Surrogate-model predictions

cubic Co₂FeSi(100)/hexagonal WC(112̄0) junction
functional: ML-estimated r²SCAN+rVV10
work of separation: 5 J/m²

cubic Mo(100)/orthorhombic Te₂SO₇(010) junction
functional: ML-estimated r²SCAN+rVV10
remark: this method failed a lab check: work of separation
work of separation: 1.1 J/m²

R-3m CaUO4(01-12) on I-4 ZnAl2Te4(100)
functional: ML-estimated r²SCAN+rVV10
work of separation: 0.2 J/m²

cubic NdPt₂(111)/monoclinic Lu₂Si₂O₇(110) junction
functional: ML-estimated r²SCAN+rVV10
remark: this method failed a lab check: work of separation
work of separation: 1.6 J/m²

Pnma NaMgF3(001) on Pnma LaGaO3(100)
functional: ML-estimated r²SCAN+rVV10
work of separation: 2.1 J/m²

tetragonal V₈N(100)/tetragonal AgAlS₂(101) junction
functional: ML-estimated r²SCAN+rVV10
remark: this method failed a lab check: work of separation
work of separation: 2.6 J/m²

rhombohedral Ni₃Se₂(101̄1)/tetragonal BaTiO₃(110) junction
functional: ML-estimated r²SCAN+rVV10
remark: this method failed a lab check: work of separation
work of separation: 0.9 J/m²

cubic TiCoSb(110)/cubic BeSe(110) junction
functional: ML-estimated r²SCAN+rVV10
work of separation: 0.9 J/m²

hexagonal WC(101̄0)/hexagonal Ru(0001) junction
functional: ML-estimated r²SCAN+rVV10
work of separation: 5.4 J/m²

cubic ThN(111)/cubic CdTe(111)B junction
functional: ML-estimated r²SCAN+rVV10
remark: this method failed a lab check: work of separation
work of separation: 1.8 J/m²

N-terminated antiperovskite-type Ti₃AlN(111)/V(110) interface
functional: ML-estimated r²SCAN+rVV10
remark: this method has passed no lab check, and failed one on pairs that react
work of separation: 5.1 J/m²

hexagonal TaS₂(0001)/hexagonal NbAu₂(101̄1) junction
functional: ML-estimated r²SCAN+rVV10
work of separation: 1.5 J/m²

Fm-3m YH2(111) on I-42d MgGeP2(110)
functional: ML-estimated r²SCAN+rVV10
remark: this method failed a lab check: work of separation
work of separation: 1.7 J/m²

cubic Co₂MnSn(100)/orthorhombic Y₃Ge₅(001) junction
functional: ML-estimated r²SCAN+rVV10
work of separation: 4 J/m²

cubic Cu(100)/orthorhombic PdS₂(001) junction
functional: ML-estimated r²SCAN+rVV10
remark: this method failed a lab check: work of separation
work of separation: 1.3 J/m²

P6/mmm HfB2(0001) on Pnnm CaCl2(010)
functional: ML-estimated r²SCAN+rVV10
remark: this method failed a lab check: work of separation
work of separation: 1.1 J/m²

monoclinic Nb₂Se(001)/cubic BAs(110) junction
functional: ML-estimated r²SCAN+rVV10
remark: this method failed a lab check: work of separation
work of separation: 1.1 J/m²

cubic LaSn₃(110)/orthorhombic SrIn₂O₄(001) junction
functional: ML-estimated r²SCAN+rVV10
remark: this method failed a lab check: work of separation
work of separation: 1.4 J/m²

hexagonal MgB₂(101̄1)/cubic GaSb(110) junction
functional: ML-estimated r²SCAN+rVV10
remark: this method failed a lab check: work of separation
work of separation: 1.2 J/m²

cubic MgO(100)/trigonal SrGeTeO₆(112̄0) junction
functional: ML-estimated r²SCAN+rVV10
work of separation: 0.7 J/m²

cubic Ir(100)/monoclinic MoO₂(100) junction
functional: ML-estimated r²SCAN+rVV10
work of separation: 2.2 J/m²

TiAl-terminated antiperovskite-type Ti₃AlN(111)/Na(110) interface
functional: ML-estimated r²SCAN+rVV10
remark: this method has passed no lab check, and failed one on pairs that react
work of separation: 1.2 J/m²

Hf(0001) on W5Si3(101) (W5Si3 structure)
functional: ML-estimated r²SCAN+rVV10
remark: this method has passed no lab check, and failed one on pairs that react
work of separation: 4.5 J/m²

orthorhombic HfGe₂(021)/cubic Au(111) junction
functional: ML-estimated r²SCAN+rVV10
work of separation: 2.1 J/m²

Ibam V6Si5(010) on P63/mmc Re(0001)
functional: ML-estimated r²SCAN+rVV10
work of separation: 4.9 J/m²

hexagonal Co(101̄1)/tetragonal Ta₂Ni(110) junction
functional: ML-estimated r²SCAN+rVV10
work of separation: 5.3 J/m²

R-3c Al6Ge5(10-11) on F-43m BeSe(110)
functional: ML-estimated r²SCAN+rVV10
work of separation: 0.8 J/m²

cubic Cs(110)/cubic SrF₂(111) junction
functional: ML-estimated r²SCAN+rVV10
remark: this method failed a lab check: work of separation
work of separation: 0.2 J/m²

rhombohedral Ni₃Se₂(011̄2)/orthorhombic NiB(010) junction
functional: ML-estimated r²SCAN+rVV10
work of separation: 1.1 J/m²

monoclinic CoGe(100)/monoclinic CuAl(112̄) junction
functional: ML-estimated r²SCAN+rVV10
work of separation: 3.1 J/m²

orthorhombic Sr₂Ge(100)/cubic MgTe₂(100) junction
functional: ML-estimated r²SCAN+rVV10
work of separation: 2.2 J/m²

4H SiC(112̄0)/cubic LiH(100) junction
functional: ML-estimated r²SCAN+rVV10
work of separation: 1.5 J/m²